Estimates for ideal, clean interfaces

With estimated r²SCAN+rVV10, we obtain for a film of LaPd$_3$(100) (Pm-3m) on Au(100) (Fm-3m) a W$_{sep}$ of 3.35 J m-2.